Machine-learning estimates for known or invented materials (not first-principles results)

an ML model of a dielectric-dependent hybrid with spin–orbit coupling predicts that the β-(Al₀.₇₅Ga₀.₂₅)₂O₃/β-AlIn₀.₂₅Ga₀.₇₅O₃ heterojunction on β-Sc₂Te₃(001) (remark: this method failed a lab check) has a valence band offset of β-Al₁.₅Ga₀.₅O₃ with respect to β-AlIn₀.₂₅Ga₀.₇₅O₃ of -0.1 eV.

ML-r2SCAN+rVV10 with HSE06 band edges gives monolayer BiOI on ZrSiSe (remark: this method failed a lab check) a φ_Bn of 0.1 eV.

ML-HSE06 hybrid DFT gives C5H11F4N2P (space group P-1) an estimated E_g of 5.9 eV.

ML-r2SCAN+D3 gives amorphous Te₆₂S₁₉Ga₁₁Ge₈ (remark: a learned potential made the glass) a formation energy of -0.1 eV atom⁻¹.

ML-r2SCAN meta-GGA predicts that Ge1 Te4 Tl2 Zn1(102) (space group I4̄2m) has a γ_surf of 0.2 J m-2.

ML-r2SCAN meta-GGA gives CaYZn₄ intermetallic (space group Imm2) an estimated E_g of 0.0 eV.

ML-r2SCAN meta-GGA predicts that the palladium arsenide Pd₁₁As (space group P4/mmm) has an estimated E_g of 0.0 eV.

ML-r2SCAN meta-GGA predicts that the hafnium boride Hf₃B₄ (space group Immm) (remark: without LO-TO splitting) has a highest Γ-point phonon frequency of 749 1/cm.

ML-r2SCAN+rVV10 with HSE06 band edges predicts that FeSi (100) [P2₁3] covered by LuNbO₄ (010) [C2/c], lattice match 4 has a valence band offset of LuNbO₄ with respect to FeSi of -3.6 eV.

ML-r2SCAN+rVV10 with HSE06 band edges gives the Mo (110)/LaGaO₃ (010) interface a φ_Bn of 2.1 eV.

ML-HSE06 with spin–orbit coupling gives GaAs0.125P0.875/Al0.3125Ga0.6875As on Ge(110) (remark: this method failed a lab check) a conduction band offset of Al₀.₃₁₂₅Ga₀.₆₈₇₅As with respect to GaAs₀.₁₂₅P₀.₈₇₅ of 0.1 eV.

ML-r2SCAN+U and HSE06 gives the potassium iron bromide K₂FeBr₄ (space group P1̄) a high-frequency relative permittivity of 2.8.

ML-r2SCAN meta-GGA gives K3Mg2US6 (space group C2/m) (temperature: 300) an average lattice thermal conductivity κ_L at 300 K without isotope scattering (Boltzmann transport equation, r2SCAN) of 2.6 W/mK.

ML-r2SCAN, quasi-harmonic to first order predicts that MgCa3O4 (space group Pm-3m) has an α_V/3 at 300 K (r2SCAN) of 14 ppm/K.

ML-r2SCAN meta-GGA gives the (010) surface of BaSe2S6 (space group Cmcm) an ionization potential of 5.5 eV.

ML-r2SCAN+U predicts that a (101̄0)-oriented surface of magnesium manganese oxide MgMn₄O₅ (space group P6₃mc) has an ionization potential of 4.3 eV.

an ML model of the study of adsorption in HSE06+D4 (starting from r2SCAN's structures) gives the (211) surface of Ru2B (space group I4/mcm) a H adsorption energy (HSE06+D4) of -0.9 eV.

ML-r2SCAN meta-GGA gives the bismuth tungsten oxide BiW₄O₁₂ (space group P6̄m2) a bulk modulus of 187 GPa.

ML-r2SCAN+U predicts that the nickel hafnium oxide NiHf₂O₆ (space group Pbcn) has an estimated E_g of 1.3 eV.

ML-DFT (PBEsol) predicts that Al₄Pt₃Rh₂ intermetallic (space group Cmcm) has an intrinsic resistivity at 300 K of 14 μΩ cm.

ML-r2SCAN+U gives As1 Nb1 Ni1 O6 (space group P1̄) an electron effective mass m* of 2.1 mₑ.

ML-r2SCAN meta-GGA predicts that the manganese cobalt gold carbide MnCo₂AuC (space group P4/mmm) has an unscreened plasma frequency of 3.4 eV.

ML-r2SCAN+rVV10 predicts that the rubidium mercury iodide Rb₂HgI₄ (space group P2₁/m) has a bulk modulus of 11 GPa.

ML-r2SCAN meta-GGA gives a dilute Mn solute in Sn (space group I41/amd) an E_sol relative to the pure solute element of 0.5 eV.